Q: What does ML-r2SCAN give for the Mn–Si exchange defect in SiMn$_{2}$ (Pnma, #62) (charge: 0)?
A: The E$_{f}$ (close antisite pair) is 1.95 eV.

Task: estimate the ML-r2SCAN result for the Mo–Mg exchange defect in intermetallic Sc$_{4}$Mg$_{3}$Mo (R-3m, #166) (charge: 0).
Answer: E$_{f}$ (close antisite pair) 0.80 eV

Q: What does ML-r2SCAN give for the Sc–Y exchange defect in intermetallic YSc$_{12}$Al$_{3}$ (P4/mmm, #123) (charge: 0)?
A: The E$_{f}$ (close antisite pair) is -0.06 eV.

Task: estimate the ML-r²SCAN+rVV10 result for the B–Ga exchange defect in GaB$_{4}$As$_{5}$ (P1, #1) (charge: 0).
Answer: E$_{f}$ (close antisite pair) 0.42 eV

Q: What does ML-r2SCAN give for the Sn–Ni exchange defect in MgMnNiSnO$_{6}$ (C222, #21) (charge: 0)?
A: The E$_{f}$ (close antisite pair) is 0.72 eV.

Task: estimate the ML-r²SCAN+rVV10 result for Au and Sn on each other's sites in Au3Sn5P6 (I-43m) (charge: 0).
Answer: E$_{f}$ (close antisite pair) 1.33 eV

Q: What does ML-r2SCAN give for the Sb–Sc exchange defect in Gd$_{4}$Sc$_{6}$Sb$_{15}$ (gadolinium scandium antimonide) (Cmcm, #63) (charge: 0)?
A: The E$_{f}$ (close antisite pair) is 2.26 eV.

Q: What does ML-r2SCAN give for Rh and Nb on each other's sites in Nb2Rh3In2 (P63/mcm) (charge: 0)?
A: The E$_{f}$ (close antisite pair) is 1.32 eV.

Q: What does ML-r²SCAN+rVV10 give for the Se–Sn exchange defect in tin diselenide (Fdd2, #43) (charge: 0)?
A: The E$_{f}$ (close antisite pair) is 2.44 eV.

Task: estimate the ML-r2SCAN result for the Al–Sn exchange defect in intermetallic Y$_{3}$PdAl$_{3}$Sn$_{2}$ (P-62m, #189) (charge: 0).
Answer: E$_{f}$ (close antisite pair) 0.54 eV

Task: estimate the ML-r²SCAN+rVV10 result for the Co–Al exchange defect in Co$_{3}$AlTe$_{2}$ (cobalt aluminum telluride) (P6$_{3}$/mmc, #194) (charge: 0).
Answer: E$_{f}$ (close antisite pair) 1.42 eV

Task: estimate the ML-r²SCAN+U result for the Gd–Mn exchange defect in Gd$_{3}$Mn$_{2}$Sb$_{3}$O$_{14}$ (R-3m, #166) (charge: 0).
Answer: E$_{f}$ (close antisite pair) 0.61 eV

Q: What does ML-r2SCAN give for the Ti–Ga exchange defect in intermetallic Ti$_{5}$Ga (Cmmm, #65) (charge: 0)?
A: The E$_{f}$ (close antisite pair) is 0.80 eV.

Task: estimate the ML-r2SCAN result for the Cu–Mg exchange defect in MgCu$_{6}$Si$_{2}$ (magnesium copper silicide) (P4/mmm, #123) (charge: 0).
Answer: E$_{f}$ (close antisite pair) 1.20 eV

Task: estimate the ML-r2SCAN result for the Pt–Au exchange defect in intermetallic PtCu$_{4}$Au$_{3}$ (I4/mmm, #139) (charge: 0).
Answer: E$_{f}$ (close antisite pair) 0.09 eV

Task: estimate the ML-r2SCAN result for the Cu–Sn exchange defect in intermetallic CuSn (P6$_{3}$/mmc, #194) (charge: 0).
Answer: E$_{f}$ (close antisite pair) 2.03 eV